Calculated results with some random noise added

Crystal, Space group, Case, Method, Remark, Result
Al2O3, -, "+5 state of Ta in interstitial configuration, corundum", approximate r2SCAN, "1 of the search's elastic bands or relaxations gave no result, which could hide a lower path; In r2SCAN a form with the displaced host atom further from the guest, or the host further rearranged, lies up to 0.3 eV below the lowest compact form", migration enthalpy (along [0 0 1]) 4.7 eV
GaAs, -, "diffusing Cu interstitials [+1], zinc-blende", approximate HSE06, -, rate-limiting migration barrier (in all three dimensions) 0.22 eV
ZrSiO4, -, "interstitially diffusing S carrying total charge +2, zircon-type", approximate r2SCAN, -, migration energy (along [0 0 1]) 1.62 eV
bulk hexagonal BN, -, K interstitial carrying total charge +1, approximate HSE06, -, hopping barrier for long-range diffusion (within the (0 0 1) plane) 0.08 eV
TiO2, P42/mnm, "Ge migration by the interstitial mechanism, rutile, charge +4", approximate r2SCAN, The test that the top is a first-order saddle didn't settle, migration barrier (along [0 0 1]) 0.07 eV
ZnS, -, "He atom at an interstitial site in charge state 0, zinc-blende", approximate r2SCAN, -, diffusion barrier (in all three dimensions) 0.84 eV
YOF, -, "La_Y-V_Y pair with charge -3, rhombohedral", approximate HSE06, -, long-range migration barrier (within the (0 0 1) plane) 3.16 eV